Neural-network predictions.

Crystal  Symmetry  System  Functional  Remark  Result
ZrGeTe4  Cmc21  N on Te's site  ML-HSE06  further charges may be stable  ε(0/-) − Ev 0.05 eV
AuInSnS3  Cmcm  -  ML-r2SCAN and r2SCAN+rVV10  -  electronic dielectric constant 10.6
R-3m RbHoO2(0001) on P63/mmc MnTe(10-10)  -  -  ML-r2SCAN+rVV10 with HSE06 band edges  4f levels left out  VBM of RbHoO₂ relative to MnTe 0.31 eV
InO  I4/mmm  -  ML-HSE06  -  estimated bandgap 1.66 eV
GaPd/a-ZrO₂ gate stack  -  -  ML-r²SCAN  a learned potential made the glass  rigid work of separation 0.88 J/m2
Au₁₂Zr₉Hg  C2/m  -  ML-r2SCAN+rVV10  -  estimated bandgap 0.00 eV
Be₂₆GeS₂₇  P4/mnc  temperature: 300  ML-r²SCAN  -  direction-averaged phonon thermal conductivity of the isotopically pure crystal at room temperature from the Boltzmann transport equation with r2SCAN 20.7 W m⁻¹ K⁻¹
Zr₃Ag/a-Al₂O₃ gate stack  -  -  ML-r²SCAN  a learned potential made the glass; this method failed a lab check  effective work function (EWF) 3.72 eV
amorphous Ge31Te32In37  -  -  ML-r2SCAN+rVV10  a learned potential made the glass  elastic modulus 38.8 GPa
ScCeCsS₅  Cmcm  -  ML-HSE06 + spin-orbit coupling  -  electron effective mass m* 21.2 mₑ
V₄O₁₃Gd₂  Pbcn  -  ML-HSE06  -  estimated bandgap 4.33 eV
Ti₄C₂BiAs  P6̄m2  -  ML-r²SCAN  -  shear modulus of elasticity 76 GPa
CuCa₂Al₂(PO₄)₂(OH)Cl₄·2H₂O  P2₁/m  -  ML-r²SCAN  without LO-TO splitting  highest phonon wavenumber at q = 0 (without LO–TO splitting) 3595 cm-1
Nd₃WO₉Tb  P6₃  300 K  ML-r²SCAN  -  lattice thermal conductivity without isotope scattering 2.69 W m⁻¹ K⁻¹
54.5SnO₂-38.5SiO₂-7In₂O₃ glass (mol%)  -  -  ML-r²SCAN  a learned potential made the glass  static dielectric constant 10.3
1L-h-BN/silver(100)  -  -  ML-r2SCAN+rVV10  -  unrelaxed W_sep 0.39 J/m2
Pb₄Tl₂Ba  C2/m  -  ML-r²SCAN  -  shear modulus of elasticity 8.8 GPa
RhHf₆C₄  I4/mmm  (110) slab  ML-r²SCAN  -  WF 3.81 eV
Sn₃Zn₂Cs  Pbcm  (101) slab  ML-r²SCAN  -  WF 3.18 eV
Ta3Al5Fe12Ni4Pd3  F-43m  -  ML-r²SCAN  -  estimated bandgap 0.00 eV
CuAl contact to silicon(001), with segregated Sn  -  -  ML-r2SCAN with HSE06 band edges  this method failed a lab check  ΦBn 0.44 eV
Mo₃Al/a-HfO₂ gate stack  -  -  ML-r²SCAN  a learned potential made the glass; this method failed a lab check  effective work function (EWF) 3.76 eV
Li in Pt at 400 K  -  -  ML-r²SCAN  -  intergranular segregation free energy -0.02 eV
C14H14S2  P21/c  (010) surface, from the bulk band edges  ML-r2SCAN+rVV10  -  ionization energy 5.03 eV